Machine-learning estimates, not calculations

According to surrogate HSE06, the Cu_In substitutional defect as a nearest neighbour of Cu at a site normally held by In in bixbyite In2O3 (remark: shallow levels aren't counted) has a thermodynamic charge transition level (-2/-3) from the valence band of 2.49 eV. According to ML-HSE06, a nearest-neighbor pair of interstitial O and a Co interstitial in silicon (remark: shallow levels aren't counted) has a +1/0 ionization level above the VBM of 1.11 eV. According to surrogate HSE06, Fe on Y's site next to Ga on Y's site in bixbyite Y2O3 (remark: shallow levels aren't counted) has a transition level for +2/+1 relative to the VBM of 0.6 eV. At the estimated HSE06 level, Ga on O's site next to Sb on Ge's site in argutite (GeO2) (remark: shallow levels aren't counted) shows a +6/+4 level, VBM-referenced of 0.55 eV. At the ML-predicted HSE06 level, Si on O's site next to interstitial Co in m-HfO2 (remark: shallow levels aren't counted) shows a -1/-2 level, VBM-referenced of 4.73 eV. According to ML-estimated HSE06, substitutional Si on the C sublattice next to a Ni atom at an interstitial site in diamond (C) (remark: shallow levels aren't counted) has an energy of the +1/0 transition above the valence band top of 2.17 eV. According to ML-HSE06, the Fe_Ga-Ga_As pair in ZB GaAs (remark: shallow levels aren't counted) has a location of ε(0/-1) above the valence band edge of 0.5 eV. At the surrogate HSE06 level, Y at a site normally held by Ca adjacent to one Te atom in place of a host F atom in fluorite CaF2 (remark: shallow levels aren't counted) shows a transition level for +1/0 relative to the VBM of 3.73 eV. According to ML-HSE06, a Cr_i interstitial paired with an O_i interstitial in zinc-blende ZnS (remark: shallow levels aren't counted) has a ε(-1/-2) − E_V of 3.15 eV. At the estimated HSE06 level, a C atom at an interstitial site beside Cl at a N site in wurtzite AlN [P63mc] (remark: shallow levels aren't counted) shows a 0/-2 charge-state transition energy above the VBM of 5.58 eV. According to ML-predicted HSE, an O vacancy next to the vanadium interstitial in alpha-Al<sub>2</sub>O<sub>3</sub> (remark: shallow levels aren't counted) has a trap level E<sub>t</sub> − E<sub>v</sub> (+/0) of 5.89 eV. According to estimated HSE06, a nearest-neighbor pair of a N_i interstitial and an extra, interstitial hydrogen atom in rutile TiO2 [P42/mnm] (remark: shallow levels aren't counted) has a transition level above valence band (+3/+2) of 1.32 eV.